{"formula": "Ba3Fe2TeO9", "sg": "P63mc", "xc": "ML-r2SCAN+U, with HSE06's ε∞", "low-frequency dielectric constant": 21.8}
{"formula": "ordered Lu2Se0.5S2.5", "sg": "C2/m, no. 12", "xc": "ML-DFT (r2SCAN)", "low-frequency dielectric constant": 15.4}
{"formula": "MgP2O4", "sg": "P42/mbc", "xc": "ML-hybrid DFT (HSE06)", "low-frequency dielectric constant": 6.02}
{"formula": "Ba3SrSn4O12", "sg": "Pmmm", "xc": "ML-DFT (r2SCAN)", "low-frequency dielectric constant": 21.8}
{"formula": "CeGdO2I2", "sg": "P4mm, no. 99", "xc": "ML-hybrid DFT (HSE06)", "low-frequency dielectric constant": 14.3}
{"formula": "Sr(OF)2·F2O", "sg": "Pmc21, no. 26", "xc": "ML-r2SCAN and r2SCAN+rVV10", "low-frequency dielectric constant": 7.0}
{"formula": "K2Co(SO3)2", "sg": "C2/m, no. 12", "xc": "ML-r2SCAN+U and HSE06", "low-frequency dielectric constant": 7.2}
{"formula": "InMoO4", "sg": "P213, no. 198", "xc": "ML-hybrid DFT (HSE06)", "low-frequency dielectric constant": 10.8}
{"formula": "SrAu2O4", "sg": "P-1", "xc": "ML-r2SCANh", "low-frequency dielectric constant": 8.7}
{"formula": "YLiCr2O8", "sg": "I-4, no. 82", "xc": "ML-DFT (r2SCAN)", "low-frequency dielectric constant": 13.7}
{"formula": "olivine-type NaYGeO4", "xc": "ML-DFT (r2SCAN)", "low-frequency dielectric constant": 8.4}
{"formula": "HgNi(CO3)2", "sg": "R-3", "xc": "ML-r2SCAN+U and HSE06", "low-frequency dielectric constant": 9.2}
{"formula": "ZnV2O4", "sg": "Fd-3m, no. 227", "xc": "ML-DFT (r2SCAN)", "low-frequency dielectric constant": 12.5}
{"formula": "Y3LaO6", "sg": "R-3, no. 148", "xc": "ML-DFT (r2SCAN)", "low-frequency dielectric constant": 13.9}
{"formula": "Ac2RuO5", "sg": "Pnma, no. 62", "xc": "ML-DFT (r2SCAN)", "low-frequency dielectric constant": 22.0}
{"formula": "Y2BAs3Pb3S12", "sg": "I-42d, no. 122", "xc": "ML-r2SCAN and r2SCAN+rVV10", "low-frequency dielectric constant": 20.5}
{"formula": "SrV8O16", "sg": "P-1, no. 2", "xc": "ML-PBEsol+U", "low-frequency dielectric constant": 32.6}
{"formula": "Sn15Ge5Te12S8", "sg": "P1, no. 1", "xc": "ML-HSEsol", "low-frequency dielectric constant": 69}
{"formula": "CdGeAsP", "sg": "C2/m", "xc": "ML-r2SCANh", "low-frequency dielectric constant": 13.9}
{"formula": "LaGa2O4Cl", "sg": "P-1, no. 2", "xc": "ML-DFT (r2SCAN)", "low-frequency dielectric constant": 14.5}
{"formula": "Ca2ZrSn2O8", "sg": "C2/m", "xc": "ML-DFT (r2SCAN)", "low-frequency dielectric constant": 11.6}
{"formula": "Bi17Al15O48", "sg": "P-1", "xc": "ML-DFT (r2SCAN)", "low-frequency dielectric constant": 38.3}
{"formula": "LaAgSbF", "sg": "P4/nmm, no. 129", "xc": "ML-r2SCANh", "low-frequency dielectric constant": 24.4}
{"formula": "ordered MgTe0.5Se0.5", "sg": "R3m, no. 160", "xc": "ML-r2SCAN and r2SCAN+rVV10", "low-frequency dielectric constant": 7.1}